CdAs4Se2S5 in F-43m / ML-r2SCAN / mean linear thermal expansion at 300 K: 15.2 ppm/K